orthorhombic MgTi₂O₅ (magnesium dititanate) (space group Pnma, #62), neutral titanium monovacancy (V_Ti), Ti-rich by ML-r²SCAN → energy of formation 13.5 eV